Task: estimate the ML-r²SCAN+U+rVV10 result for LiN4H12I4 (C2/m).
Answer: magnetic moment 0.001 μB per atom

Task: estimate the ML-r2SCAN result for HfTaCSe (P-3m1).
Answer: sunlight absorbed by an opaque piece 46.0 %

Q: What does ML-r2SCAN give for TaV3FeSi8Ru9 (Amm2)?
A: The magnetic moment is 0.001 μB per atom.

Task: estimate the ML-r2SCAN result for Ca2PtIn (P21/m).
Answer: volume 26.7 Å³ per atom